Compound; Theory; Remark; p-type Schottky barrier height [eV]
Nb3S4 (11-20)/GaP (110) contact; ML-r2SCAN+rVV10 with HSE06 band edges; this method failed a lab check; 1.00
Pt3Si (110)/rhombohedral Al2O3 (0001) contact, lattice match 2; ML-r2SCAN+rVV10 with HSE06 band edges; this method failed a lab check; 3.24
Pd2Si (10-10)/GaAs (100) contact; ML-r2SCAN+rVV10 with HSE06 band edges; this method failed a lab check; 0.41
P6322 Ni3N(0001) on Fm-3m Li3Sb(111), fit 2; ML-r2SCAN+rVV10 with HSE06 band edges; this method failed a lab check; 0.48
Ir (100)/SrTiN2 (001) contact; ML-r2SCAN+rVV10 with HSE06 band edges; this method failed a lab check; 1.39
Ti2AlC (0001)/Ba2PbO4 (001) contact; ML-r2SCAN+rVV10 with HSE06 band edges; this method failed a lab check; 2.66
Zr3AlN (001)/monoclinic Al2O3 (100) contact; ML-r2SCAN+rVV10 with HSE06 band edges; this method failed a lab check; 5.10
ThNi2 (10-10)/ZnF2 (110) contact; ML-r2SCAN+rVV10 with HSE06 band edges; this method failed a lab check; 5.17
NiB (010)/Ca3WO6 (001) contact, lattice match 3; ML-r2SCAN+rVV10 with HSE06 band edges; this method failed a lab check; 3.26
P21/m Nb2Se3(10-1) on P21/c As2S3(010); ML-r2SCAN+rVV10 with HSE06 band edges; this method failed a lab check; 1.49
Ti2InN (0001)/BaMg2P2 (0001) contact, lattice match 2; ML-r2SCAN+rVV10 with HSE06 band edges; this method failed a lab check; 1.73
Al (111)/InPO4 (001) contact; ML-r2SCAN+rVV10 with HSE06 band edges; this method failed a lab check; 3.18
TiB2 (0001)/Ba2Bi2O5 (10-1) contact; ML-r2SCAN+rVV10 with HSE06 band edges; this method failed a lab check; 2.03
Bi2Ir2O7 (100)/BaSrTi2O6 (100) [perovskite (110)] contact; ML-r2SCAN+rVV10 with HSE06 band edges; this method failed a lab check; 2.62
Pd2Ge (10-10)/AgLaOS (001) contact; ML-r2SCAN+rVV10 with HSE06 band edges; this method failed a lab check; 0.83
Cmcm Fe3Al2Si4(001) on Fm-3m CaF2(111); ML-r2SCAN+rVV10 with HSE06 band edges; this method failed a lab check; 7.11